A fitted model's guesses:

HSbO3 in #62 by ML-r2SCAN => vibrational Helmholtz energy A_vib at 600 K 38 meV atom⁻¹